Estimated by a model fitted to DFT

{"compound": "monoclinic ZrO2", "system": "F–S defect pair (F_O–S_O)", "method": "ML-estimated HSE", "binding energy (positive if they attract) (F_O(+1) + S_O(+2) → F_O–S_O(+3)) [eV]": -0.11}
{"compound": "ordered Hf0.5Zr0.5O2", "space_group": "Pc", "system": "Se–Ti defect pair (Se_O–Ti_Hf), an ordered alloy", "method": "ML-estimated HSE", "binding energy (positive if they attract) (Se_O(0) + Ti_Hf(-2) → Se_O–Ti_Hf(-2)) [eV]": 0.7}
{"compound": "4H-SiC", "space_group": "P63mc", "system": "Ge–Ge defect pair (Ge_C–Ge_Si)", "method": "ML-estimated HSE", "remark": "shallow levels aren't counted", "transition level above valence band (+1/0) [eV]": 0.37}
{"compound": "sphalerite ZnSe", "system": "O–Cl defect pair (O_Se–Cl_i)", "method": "ML-estimated HSE", "remark": "shallow levels aren't counted", "transition level above valence band (0/-1) [eV]": 0.84}
{"compound": "alpha-Al2O3", "system": "Cu–F defect pair (Cu_i–F_i)", "method": "surrogate HSE", "remark": "shallow levels aren't counted", "transition level above valence band (0/-2) [eV]": 7.54}
{"compound": "beta-Ga2O3", "space_group": "C2/m", "system": "Lu on Ga's site next to interstitial Fe", "method": "ML-estimated HSE", "remark": "shallow levels aren't counted", "transition level below conduction band (+1/0) [eV]": 0.53}
{"compound": "zinc-blende CdTe", "system": "interstitial Si diffusion, charge state -2", "method": "ML-predicted r²SCAN", "migration barrier [eV]": 0.8}
{"compound": "rock-salt TaC", "system": "C-vacancy-assisted migration of C-site Ga", "method": "ML-predicted r²SCAN", "migration barrier [eV]": 4.24}
{"compound": "Y3Al5O12", "space_group": "Ia-3d", "system": "N migration by the interstitial mechanism, garnet, charge +1", "method": "ML-estimated r²SCAN", "migration barrier [eV]": 1.19}
{"compound": "molybdenite (MoS2)", "space_group": "P63/mmc", "system": "Cl–Li defect pair (Cl_S–Li_i)", "method": "ML-predicted HSE", "remark": "shallow levels aren't counted", "transition level above valence band (+2/+1) [eV]": 0.54}
{"compound": "wurtzite ZnO", "space_group": "P63mc", "system": "Ga–Cr defect pair (Ga_O–Cr_i)", "method": "ML-estimated HSE", "remark": "shallow levels aren't counted", "transition level above valence band (+3/+2) [eV]": 0.5}
{"compound": "quartz-type GeO2", "system": "Be–Cu defect pair (Be_Ge–Cu_Ge)", "method": "estimated HSE", "remark": "shallow levels aren't counted", "transition level above valence band (-2/-3) [eV]": 3.93}
{"compound": "diamond-cubic Si", "system": "interstitial Br diffusion, charge state -1", "method": "estimated r²SCAN", "migration barrier [eV]": 1.14}
{"compound": "hexagonal La2O3", "space_group": "P-3m1", "system": "Hf on La's site next to Sc on La's site", "method": "ML-predicted HSE", "binding energy (positive if they attract) (Fermi level at the conduction band's bottom) [eV]": 0}
{"compound": "wurtzite AlN", "space_group": "P63mc", "system": "Fe–Fe defect pair (Fe_Al–Fe_Al)", "method": "ML-predicted HSE", "binding energy (positive if they attract) (Fe_Al(0) + Fe_Al(0) → Fe_Al–Fe_Al(0)) [eV]": 0.2}
{"compound": "cubic In2O3", "system": "W–Ni defect pair (W_In–Ni_i)", "method": "estimated HSE", "binding energy (positive if they attract) (W_In(+3) + Ni_i(0) → W_In–Ni_i(+3)) [eV]": 0.12}
{"compound": "c-BN", "system": "Fe–H defect pair (Fe_i–H_i)", "method": "surrogate HSE", "binding energy (positive if they attract) (Fermi level at the conduction band's bottom) [eV]": 0.81}
{"compound": "quartz (SiO2)", "space_group": "P3221", "system": "Te–F defect pair (Te_O–F_i)", "method": "ML-HSE", "remark": "shallow levels aren't counted", "transition level below conduction band (+3/+2) [eV]": 7.62}
{"compound": "β-Si3N4", "space_group": "P63/m", "system": "Y on Si's site next to a vacancy of N", "method": "ML-HSE", "binding energy (positive if they attract) (Y_Si(-1) + v_N(0) → Y_Si–v_N(-1)) [eV]": 2.24}
{"compound": "zinc-blende ZnTe", "system": "Zn-vacancy-assisted migration of Zn-site Sc, charge state -1", "method": "estimated r²SCAN", "migration barrier [eV]": 1.41}
{"compound": "wurtzite GaN", "space_group": "P63mc", "system": "B on Ga's site next to interstitial Cl", "method": "ML-predicted HSE", "remark": "shallow levels aren't counted", "transition level above valence band (0/-1) [eV]": 2.85}
{"compound": "orthorhombic YF3", "system": "interstitial Ni diffusion, charge state +3", "method": "ML-r²SCAN", "migration barrier [eV]": 2}
{"compound": "monoclinic HfO2", "space_group": "P21/c", "system": "Be–Br defect pair (Be_Hf–Br_O)", "method": "ML-predicted HSE", "binding energy (positive if they attract) (Fermi level at the conduction band's bottom) [eV]": 1.47}
{"compound": "zinc-blende ZnS", "system": "As–Ti defect pair (As_Zn–Ti_Zn)", "method": "surrogate HSE", "binding energy (positive if they attract) (As_Zn(+1) + Ti_Zn(+2) → As_Zn–Ti_Zn(+3)) [eV]": -0.72}